Surrogate-model predictions

When A15 tungsten(111)/copper germanium telluride (101) is calculated with ML-predicted r2SCAN+rVV10, the ideal work of separation (W_sep) is 3.65 J/m^2. We ran ML-predicted r2SCAN+rVV10 on Zr₂Se(100)/actinium(111) and found that its ideal work of separation (W_sep) is 1.7 J/m^2. When Pm-3m Pd3Sn(100) on Pm-3m ScPt3(111) is calculated with ML-predicted r2SCAN+rVV10, the ideal work of separation (W_sep) is 3.47 J/m^2. When Fm-3m ZrB12(111) on P63/mmc Ti3AlC2(0001) is calculated with ML-predicted r2SCAN+rVV10, the ideal work of separation (W_sep) is 8.11 J/m^2. We ran ML-predicted r2SCAN+rVV10 on rhodium silicide (100)/NbRh₃(110) and found that its ideal work of separation (W_sep) is 3.84 J/m^2. We ran ML-predicted r2SCAN+rVV10 on titanium disilicide (001) (Cmcm)/Cr₃C(001) and found that its ideal work of separation (W_sep) is 4.68 J/m^2. When ruthenium(10-10)/cesium peroxide (011) is calculated with ML-predicted r2SCAN+rVV10 (remark: this method failed a lab check: work of separation), the ideal work of separation (W_sep) is 0.75 J/m^2. We ran ML-predicted r2SCAN+rVV10 on iron(110)/silicon carbide (110) (F-43m) (remark: this method failed a lab check: work of separation) and found that its ideal work of separation (W_sep) is 3.98 J/m^2. We ran ML-predicted r2SCAN+rVV10 on tetragonal molybdenum dioxide (100)/LuMg(110) and found that its ideal work of separation (W_sep) is 3.12 J/m^2. We ran ML-predicted r2SCAN+rVV10 on Os(0001) on ZrC(110) (rock salt structure) (remark: this method has passed no lab check, and failed one on pairs that react) and found that its separation work is 4.8 J/m^2. We ran ML-predicted r2SCAN+rVV10 on Pm-3m SrHg(110) on Cmcm TaB(001) and found that its ideal work of separation (W_sep) is 1.97 J/m^2. We ran ML-predicted r2SCAN+rVV10 on iron monostannide (0001)/vanadium phosphide (10-10) and found that its ideal work of separation (W_sep) is 3.07 J/m^2. When gold(111)/magnesium dititanate (001) is calculated with ML-predicted r2SCAN+rVV10 (remark: this method failed a lab check: work of separation), the ideal work of separation (W_sep) is 0.73 J/m^2. When Fm-3m Al(111) on Pm-3m LaSn3(110) is calculated with ML-predicted r2SCAN+rVV10, the ideal work of separation (W_sep) is 1.28 J/m^2. When rhodium silicide (111)/indium(110) is calculated with ML-predicted r2SCAN+rVV10, the ideal work of separation (W_sep) is 2.55 J/m^2. When platinum(001) on top of Ca-terminated orthorhombic perovskite-structured calcium zirconate (010) is calculated with ML-predicted r2SCAN+rVV10 (remark: this method failed a lab check: a work of adhesion's change between two substrates), the separation work is 1.62 J/m^2. We ran ML-predicted r2SCAN+rVV10 on tantalum nitride (10-10) (P-62m)/magnesium diboride (10-11) and found that its ideal work of separation (W_sep) is 3.11 J/m^2. We ran ML-predicted r2SCAN+rVV10 on pentavanadium trisilicide (101)/scandium dodecaboride (111) and found that its ideal work of separation (W_sep) is 5.14 J/m^2. We ran ML-predicted r2SCAN+rVV10 on NbRu(101)/Rb₂HgO₂(001) (remark: this method failed a lab check: work of separation) and found that its ideal work of separation (W_sep) is 0.38 J/m^2. When Zr₂InN(0001)/tantalum disulfide (0001) is calculated with ML-predicted r2SCAN+rVV10, the ideal work of separation (W_sep) is 4.2 J/m^2. We ran ML-predicted r2SCAN+rVV10 on Bi₃Se₄(0001)/rhombohedral alumina(0001) (remark: this method failed a lab check: work of separation) and found that its ideal work of separation (W_sep) is 0.39 J/m^2. When silver(111)/dimolybdenum nitride (001) is calculated with ML-predicted r2SCAN+rVV10, the ideal work of separation (W_sep) is 2.25 J/m^2. We ran ML-predicted r2SCAN+rVV10 on AgScO₂(11-20)/hexagonal gallium nitride (10-10) and found that its ideal work of separation (W_sep) is 2.18 J/m^2. We ran ML-predicted r2SCAN+rVV10 on I4/mmm TiGa3(101) on P63mc Ru7B3(10-10) and found that its ideal work of separation (W_sep) is 4.21 J/m^2. We ran ML-predicted r2SCAN+rVV10 on LaPb₃(100)/gallium germanium telluride (0001) (remark: this method failed a lab check: work of separation) and found that its ideal work of separation (W_sep) is 0.6 J/m^2. We ran ML-predicted r2SCAN+rVV10 on platinum(001) on top of calcium hexaboride-structured yttrium hexaboride (111) (remark: this method has passed no lab check, and failed one on pairs that react) and found that its separation work is 3.63 J/m^2. When Cmcm YGe(111) on P6/mmm YbSi2(11-21) is calculated with ML-predicted r2SCAN+rVV10, the ideal work of separation (W_sep) is 2.17 J/m^2. When Cu₃Al(001)/barium bromide (001) is calculated with ML-predicted r2SCAN+rVV10 (remark: this method failed a lab check: work of separation), the ideal work of separation (W_sep) is 0.59 J/m^2. We ran ML-predicted r2SCAN+rVV10 on cobalt monosilicide (100)/iridium oxide (100) and found that its ideal work of separation (W_sep) is 2.92 J/m^2. We ran ML-predicted r2SCAN+rVV10 on Im-3m Na(111) on P-4m2 InGaAs2(100) [zincblende (110)] (remark: this method failed a lab check: work of separation) and found that its ideal work of separation (W_sep) is 1.03 J/m^2. When Pnma NiSi(111) on I41/amd WB(001) is calculated with ML-predicted r2SCAN+rVV10, the ideal work of separation (W_sep) is 3.6 J/m^2. We ran ML-predicted r2SCAN+rVV10 on LaRh(111)/platinum(110) and found that its ideal work of separation (W_sep) is 4.23 J/m^2.